## amorphous SiO2/HfO2 with an oxide layer of 50% Po and 50% Zr
ML-r2SCAN results
remark: a learned potential made the glass; this method failed a lab check; the HfO2 is largely crystalline
V_th shift: -0.679 V

## ordered Mg0.2Cd0.6Hg0.2Te0.2S0.8 (Cm)
ML-r2SCAN+rVV10 results
mean κ_lat at 300 K with no phonon–isotope scattering (r2SCAN phonon BTE): 1.21 W m⁻¹ K⁻¹